Estimated by a model fitted to DFT

With surrogate HSE06, we obtain for the 1NN complex of Te occupying one O site with Sc substituting for Hf in monoclinic HfO2 [P21/c] (remark: shallow levels aren't counted) a thermodynamic +7/+5 level above the valence band of 0.55 eV.